{"compound": "CaMg2Cl6", "space_group": "P-31m", "system": "at 300 K", "method": "ML-r2SCAN", "κL (isotopically pure) [W/m·K]": 3.09}
{"compound": "amorphous La₀.₅₁Al₀.₃Si₀.₁₉O₁.₅₉₅", "method": "an ML model of a learned potential", "dens. [g/cm^3]": 4.76}
{"compound": "InGaAs₂–a-Zr₀.₇Ti₀.₃O₂ interface", "method": "ML-r²SCAN with hybrid band edges", "remark": "a learned potential made the glass; this method failed a lab check", "conduction band discontinuity (Zr₀.₇Ti₀.₃O₂ relative to InGaAs₂) [eV]": 1.95}
{"compound": "Ba3 Mn2 O9 Pd1", "space_group": "C2", "method": "ML-r²SCAN+U", "estimated energy gap [eV]": 1.84}